La(111)/CrB-type NbB(111) stack | ML-r2SCAN+rVV10 (remark: this method failed a lab check) | reversible work per unit area to separate the interface into two free surfaces: 3.0 J m⁻²
K(110)/SiO₂(111) (α-cristobalite type) stack | ML-r2SCAN+rVV10 (remark: this method failed a lab check) | reversible work per unit area to separate the interface into two free surfaces: 0.9 J m⁻²
Ca(111) on ZrSi(210) (FeB structure) | ML-r2SCAN+rVV10 (remark: this method failed a lab check) | reversible work per unit area to separate the interface into two free surfaces: 1.8 J m⁻²
Bi(0001)/rock salt-type KCl(001) stack | ML-r2SCAN+rVV10 (remark: this method failed a lab check) | reversible work per unit area to separate the interface into two free surfaces: 0.2 J m⁻²
Ni(111)/litharge-type SnO(001) stack | ML-r2SCAN+rVV10 (remark: this method failed a lab check) | reversible work per unit area to separate the interface into two free surfaces: 1.8 J m⁻²
CuPd(110)/aluminium diboride-type YB₂(101̄1) stack | ML-r2SCAN+rVV10 (remark: this method failed a lab check) | reversible work per unit area to separate the interface into two free surfaces: 3.3 J m⁻²
Pb(111)/Zr-terminated orthorhombic perovskite-type SrZrO₃(101) stack | ML-r2SCAN+rVV10 (remark: this method failed a lab check) | reversible work per unit area to separate the interface into two free surfaces: 0.6 J m⁻²
W(110)/scheelite-type CaMoO₄(001) stack | ML-r2SCAN+rVV10 (remark: this method failed a lab check) | reversible work per unit area to separate the interface into two free surfaces: 1.7 J m⁻²